Surrogate-model predictions

formula & system & theory & binding energy for E_F pinned at mid-gap [eV] \\
\hline
baddeleyite-type HfO2 & Nb_Hf-Na_i complex & ML-predicted HSE06 & -0.08 \\